# Predictions of a model fitted to DFT (not simulated directly)

Cd2Li4As2Te in No. 164, neutral V_Te, Te-rich conditions | ML-r²SCAN+rVV10 | energy of formation: 3.81 eV
ErBi/SiGe(001) metal-semiconductor junction | ML-r²SCAN with HSE06 band edges (remark: this method failed a lab check; 4f levels left out) | n-type SBH: 0.42 eV
Sn0.0625Si0.9375/Ge0.3125Si0.6875, (110) orientation, at the in-plane lattice constant of Ge | ML-HSE06 + SOC (remark: this method failed a lab check) | conduction band discontinuity ΔE_c (positive if higher in the second layer): 0.11 eV
YBaAsO5 in No. 152 | ML-HSE06 hybrid DFT | ε(0): 11.9
Ag6Rb2K2S4IF in No. 166 | ML-r²SCAN+rVV10 | electron band mass: 0.35 m_e
amorphous Se-Ge-Te (23 at.% Ge and 18 at.% Te, balance Se) | ML-r²SCAN+rVV10 (remark: a learned potential made the glass) | Young modulus: 14.8 GPa
RbMgCu2MoO5 in P-1, O and Mo on each other's sites, charge: 0 | ML-r2SCAN meta-GGA | formation energy of a close antisite pair: 7.29 eV
amorphous (Te0.53Ge0.47)O2 | ML-r²SCAN+rVV10 (remark: a learned potential made the glass) | Young modulus: 50.1 GPa
Au7Pd5Zn2MgCa8 in No. 69 | ML-r2SCAN meta-GGA | electron-phonon resistivity at 300 K: 16.0 μΩ-cm
Ac3O6B(110) slab in No. 36 | ML-DFT (PBEsol) | IP: 4.30 eV
1L-ZrNCl supported on Co(10-10) | ML-r²SCAN+rVV10 with HSE06 band edges (remark: this method failed a lab check) | n-type SBH: 0.12 eV
InAs/AlSb0.25As0.75, (001) orientation, at the in-plane lattice constant of InP | ML-HSE06 + SOC (remark: this method failed a lab check) | conduction band discontinuity ΔE_c (positive if higher in the second layer): 0.90 eV
Li3BaSiSb3O12 in No. 8, interchange of one Ba atom and one Si atom, charge: 0 | ML-r2SCAN meta-GGA | formation energy of a close antisite pair: 6.07 eV
CsLiV4Fe2O14 in P-1 | ML-r²SCAN+U | effective mass of holes: 13.6 m_e
NbTiAgO5 in No. 14, Co_Nb | ML-HSE06 hybrid DFT (remark: further charges may be stable) | (+1/0) charge transition level above the VBM: 0.12 eV
amorphous Zr39Bi35Ti26 oxide | ML-r²SCAN+rVV10 (remark: a learned potential made the glass) | Young modulus: 91 GPa